Machine-learning estimates, not calculations

Compound & Symmetry & System & Functional & Migration barrier [eV] \\
\hline
4H-SiC & P6$_3$mc, hexagonal & Cu hopping between interstitial positions, +2 charge state & ML-DFT-r2SCAN & 1.78 \\